compound  space group  functional  hole eff. mass [m_0]
Sr5CO6  C2, no. 5  ML-r2SCAN  5.2